Machine-learning estimates, not calculations

ML-predicted HSE06 run on β-Ga2O3 in C2/m, Zn on Ga's site next to interstitial F (remark: shallow levels aren't counted) finished: (0/-1) level measured from the valence band maximum = 1.33 eV
ML-HSE06 run on Hf0.5Zr0.5O2 in hafnia's polar orthorhombic form, with Hf and Zr in alternate (001) planes, one Be atom in place of a host Hf atom with the Re-on-Hf substitution as its nearest neighbour (remark: shallow levels aren't counted) finished: ε(0/-1) referenced to the valence band edge = 3.12 eV
surrogate HSE06 run on diamond cubic Si, nearest-neighbor pair of an As atom occupying a Si site and an Ag_Si substitution (remark: shallow levels aren't counted) finished: energy of the 0/-1 transition above the valence band top = 0.83 eV
surrogate HSE06 run on hafnon (HfSiO4), single Hf vacancy with Cd at a site normally held by Si as its nearest neighbour (remark: shallow levels aren't counted) finished: transition level above valence band (-3/-4) = 2.68 eV